{"formula": "CoGa6Rh", "sg": "P4/mmm", "xc": "ML-r2SCAN", "Pugh ratio (K/G)": 2.57}
{"formula": "Cs7(CN)Cl6", "sg": "P1", "xc": "ML-r2SCAN", "Pugh ratio (K/G)": 2.36}
{"formula": "BaIr2Zn", "sg": "R-3m", "xc": "ML-r2SCAN", "Pugh ratio (K/G)": 2.67}
{"formula": "Y7Nb3O18", "sg": "P1", "xc": "ML-r2SCAN", "Pugh ratio (K/G)": 2.07}
{"formula": "MnPt5Al2", "sg": "I4/mmm", "xc": "ML-r2SCAN", "Pugh ratio (K/G)": 2.52}
{"formula": "Ca2Au7Ge2", "sg": "C2/m", "xc": "ML-r2SCAN", "Pugh ratio (K/G)": 4.67}
{"formula": "SrZr3Co4", "sg": "Pmmm", "xc": "ML-r2SCAN", "Pugh ratio (K/G)": 1.68}
{"formula": "Rh10GeAs4", "sg": "R-3m", "xc": "ML-r2SCAN", "Pugh ratio (K/G)": 2.91}